Estimated by a model fitted to DFT

Task: estimate the surrogate DFT-HSE06 result for Mg on Hf's site next to Mn on Hf's site in monoclinic HfO2 in P21/c (remark: shallow levels aren't counted).
Answer: (-1/-2) charge transition level below the CBM 4.07 eV

Task: estimate the ML-predicted DFT-HSE06 result for As on Al's site next to interstitial Cu in theta-Al2O3 in C2/m (remark: shallow levels aren't counted).
Answer: (+3/+2) charge transition level below the CBM 4.11 eV

Task: estimate the ML-estimated DFT-HSE06 result for a S_C-Au_Si pair in 4H-silicon carbide (remark: shallow levels aren't counted).
Answer: (+1/0) charge transition level below the CBM 2.26 eV

Task: estimate the estimated DFT-HSE06 result for a W_B-Nb_B pair in h-boron nitride (remark: shallow levels aren't counted).
Answer: (+3/+2) charge transition level below the CBM 4.74 eV

Q: What does surrogate DFT-HSE06 give for a F_i-C_In pair in bixbyite indium oxide in Ia-3 (remark: shallow levels aren't counted)?
A: The (+2/+1) charge transition level below the CBM is 2.43 eV.

Q: What does ML-DFT-HSE06 give for B on Ti's site next to P on O's site in rutile TiO2 in P42/mnm (remark: shallow levels aren't counted)?
A: The (+6/+4) charge transition level below the CBM is 2.1 eV.

Q: What does surrogate DFT-HSE06 give for a C_i-Cd_Zn pair in B4 zinc oxide (remark: shallow levels aren't counted)?
A: The (+1/0) charge transition level below the CBM is 0.71 eV.

Q: What does surrogate DFT-HSE06 give for a Ge_La-Ba_La pair in hexagonal lanthanum oxide in P-3m1 (remark: shallow levels aren't counted)?
A: The (+1/0) charge transition level below the CBM is 4.51 eV.

Q: What does ML-estimated DFT-HSE06 give for a Zn_Te-Lu_Zn pair in sphalerite zinc telluride (remark: shallow levels aren't counted)?
A: The (+3/+2) charge transition level below the CBM is 1.68 eV.

Q: What does surrogate DFT-HSE06 give for an Y_Ca-Cu_Ca pair in fluorite calcium fluoride (remark: shallow levels aren't counted)?
A: The (0/-2) charge transition level below the CBM is 0.99 eV.